Surrogate-model predictions

Formula  Space group  Case  Method  Remark  Result
monoclinic HfO2  P21/c, #14  pair made of a B substitutional on Hf and a F substitutional on O  surrogate HSE06  shallow levels aren't counted  (+1/0) charge transition level above the VBM 0.71 eV
cubic Y2O3  Ia-3, #206  pair made of a Ta substitutional on Y and a Zn substitutional on Y  ML-HSE06  shallow levels aren't counted  (−1/−3) charge transition level above the VBM 5.42 eV
wurtzite GaN  -  pair made of a Zn substitutional on Ga and the O interstitial  ML-estimated HSE06  shallow levels aren't counted  (+1/0) charge transition level above the VBM 0.27 eV
w-AlN  -  pair made of a Sn substitutional on Al and a vacancy on the N sublattice  surrogate HSE06  shallow levels aren't counted  (+1/0) charge transition level above the VBM 3.33 eV
zinc-blende InP  F-43m  Ga on In's site next to P on In's site  ML-HSE06  shallow levels aren't counted  (+2/+1) charge transition level above the VBM 0.95 eV
baddeleyite (ZrO2)  -  pair made of an Ag substitutional on Zr and a Ca substitutional on Zr  estimated HSE06  shallow levels aren't counted  (−3/−4) charge transition level above the VBM 2.36 eV
beta-Ga2O3  C2/m  Ca on Ga's site next to Mo on Ga's site  ML-predicted HSE06  shallow levels aren't counted  (0/−1) charge transition level above the VBM 3.61 eV
diamond cubic Si  -  pair made of an Ag substitutional and the N interstitial  ML-predicted HSE06  shallow levels aren't counted  (+1/0) charge transition level above the VBM 0.21 eV
hexagonal La2O3  P-3m1, #164  pair made of a C substitutional on O and an Y substitutional on La  surrogate HSE06  shallow levels aren't counted  (+6/+4) charge transition level above the VBM 2.51 eV
periclase (MgO)  -  pair made of a C substitutional on Mg and a F substitutional on O  surrogate HSE06  shallow levels aren't counted  (+3/+1) charge transition level above the VBM 3.76 eV
Si2N2O  Cmc21  Cl on N's site next to interstitial Cr  ML-estimated HSE06  shallow levels aren't counted  (+4/+3) charge transition level above the VBM 0.2 eV